## tetragonal BaMoO4(101) grown on trigonal SiO2(01-11)
ML-r²SCAN+rVV10 results
remark: this method failed a lab check
work of interfacial separation: 1.26 J/m²

## Pnma SrHfO3(010) on P63mc CdSe(10-10)
ML-r²SCAN+rVV10 results
remark: this method failed a lab check
work of interfacial separation: 0.77 J/m²

## I-4 ZnAl2Se4(100) on F-43m InP(100), fit 2
ML-r²SCAN+rVV10 results
remark: this method failed a lab check
work of interfacial separation: 1.66 J/m²

## cubic BaNbO3(100) grown on hexagonal Ta3AlC2(0001)
ML-r²SCAN+rVV10 results
remark: this method failed a lab check
work of interfacial separation: 2.70 J/m²

## β-BaCu4S3(011) grown on high-temperature hexagonal BaAl2O4(0001)
ML-r²SCAN+rVV10 results
remark: this method failed a lab check
work of interfacial separation: 1.19 J/m²

## R-3m PdCoO2(01-15) on P63mc GaN(10-10)
ML-r²SCAN+rVV10 results
remark: this method failed a lab check
work of interfacial separation: 2.14 J/m²

## Cmcm Ta3N5(001) on P4/mmm Sr2Nb5O9(001)
ML-r²SCAN+rVV10 results
remark: this method failed a lab check
work of interfacial separation: 2.20 J/m²

## cubic V3Sb(111) grown on tetragonal MgAs4(101)
ML-r²SCAN+rVV10 results
remark: this method failed a lab check
work of interfacial separation: 3.05 J/m²

## R-3m RbNdO2(10-14) on Fd-3m Gd2Ti2O7(100)
ML-r²SCAN+rVV10 results
remark: this method failed a lab check
work of interfacial separation: 1.29 J/m²

## chalcopyrite-type CuPN2(101) grown on orthorhombic BaSiN2(010)
ML-r²SCAN+rVV10 results
remark: this method failed a lab check
work of interfacial separation: 1.28 J/m²

## tetragonal Ba2PbO4(001) grown on rhombohedral Ca2PI(0001)
ML-r²SCAN+rVV10 results
remark: this method failed a lab check
work of interfacial separation: 0.19 J/m²

## cubic K2PdCl6(111) grown on tetragonal LaOF(101), fit 2
ML-r²SCAN+rVV10 results
remark: this method failed a lab check
work of interfacial separation: 0.46 J/m²

## cubic NbN(100) grown on orthorhombic SrGa2Te4(110), fit 2
ML-r²SCAN+rVV10 results
remark: this method failed a lab check
work of interfacial separation: 0.83 J/m²

## β-TeO3(0001) grown on GaSe(0001) (P63/mmc)
ML-r²SCAN+rVV10 results
remark: this method failed a lab check
work of interfacial separation: 0.72 J/m²

## face-centered cubic Ag(111) grown on cubic PbSe(110)
ML-r²SCAN+rVV10 results
remark: this method failed a lab check
work of interfacial separation: 0.94 J/m²

## hexagonal CuS(0001) grown on HfO2(011) (Pbca)
ML-r²SCAN+rVV10 results
remark: this method failed a lab check
work of interfacial separation: 1.06 J/m²

## P-3m1 MgCl2(0001) on Pm-3m PbTiO3(100)
ML-r²SCAN+rVV10 results
remark: this method failed a lab check
work of interfacial separation: 0.30 J/m²

## B35 CoSn(0001) grown on orthorhombic CdP2(100)
ML-r²SCAN+rVV10 results
remark: this method failed a lab check
work of interfacial separation: 1.88 J/m²

## tetragonal FeNi(100) grown on hexagonal CdSe(10-10)
ML-r²SCAN+rVV10 results
remark: this method failed a lab check
work of interfacial separation: 1.77 J/m²

## orthorhombic Ca2SiO4(100) grown on cubic RbCl(100), fit 2
ML-r²SCAN+rVV10 results
remark: this method failed a lab check
work of interfacial separation: 0.62 J/m²

## tetragonal PbTiO3(100) grown on hexagonal LaBr3(10-10), fit 2
ML-r²SCAN+rVV10 results
remark: this method failed a lab check
work of interfacial separation: 0.28 J/m²

## rhombohedral MnTiO3(01-12) grown on tetragonal ZnGa2S4(100)
ML-r²SCAN+rVV10 results
remark: this method failed a lab check
work of interfacial separation: 0.49 J/m²

## Fm-3m NiSi2(110) on I-42d CuGaS2(101), fit 2
ML-r²SCAN+rVV10 results
remark: this method failed a lab check
work of interfacial separation: 1.02 J/m²

## orthorhombic ZrGe2(001) grown on cubic BaSe(100)
ML-r²SCAN+rVV10 results
remark: this method failed a lab check
work of interfacial separation: 0.67 J/m²

## P42/mnm MnF2(100) on P63/mmc InSe(0001)
ML-r²SCAN+rVV10 results
remark: this method failed a lab check
work of interfacial separation: 0.22 J/m²

## Pbcn FeAl3Si2(001) on R-3m Y2C(0001)
ML-r²SCAN+rVV10 results
remark: this method failed a lab check
work of interfacial separation: 2.78 J/m²

## R-3m B6As(0001) on Pnma Sb2S3(100)
ML-r²SCAN+rVV10 results
remark: this method failed a lab check
work of interfacial separation: 2.02 J/m²

## orthorhombic AlO2H(100) grown on orthorhombic AgCuS(110), fit 2
ML-r²SCAN+rVV10 results
remark: this method failed a lab check
work of interfacial separation: 0.50 J/m²

## β-Ta2N(10-10) grown on orthorhombic Cu2SnTe3(101), fit 2
ML-r²SCAN+rVV10 results
remark: this method failed a lab check
work of interfacial separation: 2.33 J/m²

## P63/mmc C(0001) on Pnnm InS(101)
ML-r²SCAN+rVV10 results
remark: this method failed a lab check
work of interfacial separation: 0.30 J/m²

## hexagonal Re(10-11) grown on orthorhombic SrSnO3(010)
ML-r²SCAN+rVV10 results
remark: this method failed a lab check
work of interfacial separation: 2.91 J/m²

## tetragonal Ag2BaGeS4(001) grown on tetragonal Ba2Nb5O9(001)
ML-r²SCAN+rVV10 results
remark: this method failed a lab check
work of interfacial separation: 0.88 J/m²